Calculated results with some random noise added

A native oxygen interstitial adjacent to a zirconium dopant on a hafnium site in o-hafnia (Pca2₁, no. 29) was studied in approximate HSE, where its association energy (Zr_Hf⁰ + Oᵢ⁰ ⇌ (Zr_Hf–Oᵢ)⁰, positive if bound) equals -0.16 eV.